| compound | space group | case | functional | remark | result |
|---|---|---|---|---|---|
| Cu2HgSiTe2S2 | C2 | N on Si's site, in the growth that favours it most | ML-r²SCAN with HSE06 band edges | further charges may be stable | formation energy for E_F in the middle of the band gap 4.04 eV |
| bismuth indium gallium sulfide (BiIn2GaS6) | P2_1/m | Sn-on-Bi substitution, growth conditions giving the lowest defect formation energy | ML-r²SCAN+rVV10 with HSE06 band edges | further charges may be stable | formation energy for E_F in the middle of the band gap 0.48 eV |
| gallium carbide (Ga4C3) | R-3m | Ti-on-C substitution, growth conditions giving the lowest defect formation energy | ML-r²SCAN with HSE06 band edges | further charges may be stable | formation energy for E_F in the middle of the band gap 3.07 eV |
| ZnCdSi2P4 | I-4 | Na interstitial | an ML model of the study of a defect (r²SCAN, against HSE06's band edges) | further charges may be stable | defect formation enthalpy at mid-gap E_F under the growth conditions most favourable to the defect 1.68 eV |
| ordered Ga0.25Al1.75O3 | R-3 | Cl interstitial | an ML model of the study of a defect (r²SCAN, against HSE06's band edges) | further charges may be stable | defect formation enthalpy at mid-gap E_F under the growth conditions most favourable to the defect 8.67 eV |
| bismuth aluminum tungsten oxide (BiAlWO6) | P31c | C-on-O substitution | an ML model of the study of a defect (r²SCAN, against HSE06's band edges) | further charges may be stable | defect formation enthalpy at mid-gap E_F under the growth conditions most favourable to the defect 4.05 eV |
| copper tungsten sulfide (Cu2WS4) | P-1 | S-site vacancy, growth conditions giving the lowest defect formation energy | ML-r²SCAN with HSE06 band edges | further charges may be stable | formation energy for E_F in the middle of the band gap 2.64 eV |
| magnesium beryllium sulfide (Mg4BeS5) | I-4m2 | Be-site vacancy, growth conditions giving the lowest defect formation energy | ML-r²SCAN with HSE06 band edges | further charges may be stable | formation energy for E_F in the middle of the band gap 1.46 eV |
| TeSe2 | C2/m | As on Se's site, in the growth that favours it most | ML-r²SCAN+rVV10 with HSE06 band edges | further charges may be stable | formation energy for E_F in the middle of the band gap 0.69 eV |
| SrW2TeO9 | P21 | Te on W's site, in the growth that favours it most | ML-r²SCAN with HSE06 band edges | further charges may be stable | formation energy for E_F in the middle of the band gap 0.39 eV |
| ZrCeSrBaO6 | P2_1 | interstitial Ba, growth conditions giving the lowest defect formation energy | ML-r²SCAN with HSE06 band edges | further charges may be stable | formation energy for E_F in the middle of the band gap 2.59 eV |
| ZrBeGe2WO10 | Pma2 | Br on O's site, in the growth that favours it most | ML-r²SCAN with HSE06 band edges | further charges may be stable | formation energy for E_F in the middle of the band gap 1.36 eV |